Surrogate-model predictions

In0.5Ga0.5As, with In and Ga in alternate (001) planes (the real alloy is mostly random), interstitial Mn atom, q = +3 by ML-predicted r2SCAN -> hopping barrier for long-range diffusion 0.84 eV